{"compound": "amorphous Si88Ta12 oxynitride with 36% N", "method": "ML-HSE06 hybrid DFT", "remark": "a learned potential made the glass", "predicted gap with tail states [eV]": 3.39}
{"compound": "Ba2LaGa7", "space_group": "P-4m2", "method": "ML-r2SCAN meta-GGA", "shear modulus [GPa]": 32.1}
{"compound": "FrCsS", "space_group": "Pnma", "system": "(1 0 0) surface", "method": "ML-r2SCAN+rVV10", "surface energy [J/m²]": 0.30}
{"compound": "LaIr2Si2N", "space_group": "I4/mmm", "system": "(1 1 0) surface", "method": "ML-r2SCAN meta-GGA", "work function [eV]": 3.82}
{"compound": "Al3Sc(111) on top of LaGaO3(120)", "method": "ML-r2SCAN+rVV10", "remark": "this method failed a lab check", "work of separation [J/m²]": 1.53}
{"compound": "selenium in aluminum at 450 K", "method": "ML-r2SCAN meta-GGA", "free energy of segregation to grain boundaries [eV]": -0.93}
{"compound": "Tl/6H-SiC(0001) stack", "method": "ML-r2SCAN meta-GGA", "interface energy [J/m²]": 2.21}
{"compound": "Sm2Si2O7", "space_group": "P-1", "method": "ML-HSE06 hybrid DFT", "electronic permittivity": 3.23}